Values estimated by a neural network for possibly hypothetical materials (not first-principles results):

1. LuTa6Br18(01-12) (R-3): ML-r2SCAN+rVV10 surface formation energy 0.2 J/m^2
2. Eu4Sc9Si2S11(-212) (P-1): ML-r²SCAN surface formation energy 0.7 J/m^2
3. Li2Hf6Os5Cu2Sb6(10-1) (C2): ML-r²SCAN surface formation energy 1.6 J/m^2
4. Eu2H3Br(01-11) (P-3m1): ML-r2SCAN+rVV10 surface formation energy 0.6 J/m^2
5. RbScAl4CTeSe5(111) (Cm): ML-r2SCAN+rVV10 surface formation energy 0.7 J/m^2
6. AgMgGaS3(010) (Cm): ML-r²SCAN surface formation energy 0.5 J/m^2
7. Cu2MnSnSeS3(100) (Cm): ML-r²SCAN surface formation energy 0.4 J/m^2
8. CaMnGe2O6 (C2/c), (010) surface: ML-r2SCAN+U surface formation energy 0.8 J/m^2
9. ThSn6Se8(10-11) (R-3): ML-r2SCAN+rVV10 surface formation energy 0.3 J/m^2
10. CoRh5Ir6(011) (Immm): ML-GGA-PBEsol surface formation energy 2.9 J/m^2
11. KNiP3O9 (R3), (0001) surface: ML-r2SCAN+U surface formation energy 0.4 J/m^2
12. CuCrP2Te6(110) (P21/c): ML-r2SCAN+rVV10 surface formation energy 0.3 J/m^2
13. SrO2Cu2(105) (I4/mmm): ML-r²SCAN surface formation energy 0.7 J/m^2
14. YAl3O6(001) (P212121): ML-r²SCAN surface formation energy 1.7 J/m^2
15. Nb6N7(10-11) (R-3): ML-r²SCAN surface formation energy 1.9 J/m^2
16. CaAgAs(101) (P21/m): ML-r²SCAN surface formation energy 0.8 J/m^2